Properties predicted by machine learning for real and hypothetical materials (not calculations).

At the ML-r2SCAN with HSE06 band edges level, TiB2 on Si(110), with segregated Pd (remark: this method failed a lab check) shows an n-type Schottky barrier of 0.56 eV.
According to ML-r2SCAN with HSE06 band edges, the iron monostannide/gallium nitride (10-10) metal-semiconductor junction (remark: this method failed a lab check) has an n-type Schottky barrier of 1.02 eV.
According to ML-r2SCAN with HSE06 band edges, the HfZn2/germanium(110) metal-semiconductor junction (remark: this method failed a lab check) has an n-type Schottky barrier of 0.47 eV.
At the ML-r2SCAN with HSE06 band edges level, BeCu on ZnO(10-10) (remark: this method failed a lab check) shows an n-type Schottky barrier of -0.22 eV.